Compound & Symmetry & Method & Remark & Lowest direct band-to-band transition energy minus band gap in DD-r2SCANH [eV] \\
\hline
CdMg2S3 & Cmc21 & ML-DD-r2SCANH with spin-orbit coupling & - & 0.000 \\
KCd6InTe8 & #164 & ML-DD-r2SCANH with spin-orbit coupling & - & 0.007 \\
RhSbO3 & #31 & ML-DD-r2SCANH with spin-orbit coupling & - & 0.250 \\
AgCdAlSe3 & #9 & ML-DD-r2SCANH with spin-orbit coupling & - & 0.005 \\
Ca2MnO3 & #15 & ML-DD-r2SCANH with spin-orbit coupling & - & 0.034 \\
SnYInSe3 & #11 & ML-DD-r2SCANH with spin-orbit coupling & - & 0.245 \\
Y3GaSe6 & #36 & ML-DD-r2SCANH with spin-orbit coupling & - & 0.059 \\
NdLuSc2O6 & #11 & ML-DD-r2SCANH with spin-orbit coupling & 4f levels left out & 0.008 \\
Ga2OsH6 & #11 & ML-DD-r2SCANH with spin-orbit coupling & - & 0.164 \\
KBe6ScTe8 & #164 & ML-DD-r2SCANH with spin-orbit coupling & - & 0.134 \\
ZrRuS3O & #1 & ML-DD-r2SCANH with spin-orbit coupling & - & 0.121 \\
Ba5GeMo4O18 & #5 & ML-DD-r2SCANH with spin-orbit coupling & - & 0.032 \\
Ba4Ti3Nb2O15 & #166 & ML-DD-r2SCANH with spin-orbit coupling & - & 0.014 \\
Cs4Cd6Ge6Sb11As7 & #29 & ML-DD-r2SCANH with spin-orbit coupling & - & 0.045 \\
B2(CN2)3 & #167 & ML-DD-r2SCANH with spin-orbit coupling & - & 0.053 \\
Li7TaO6 & #1 & ML-DD-r2SCANH with spin-orbit coupling & - & 0.154 \\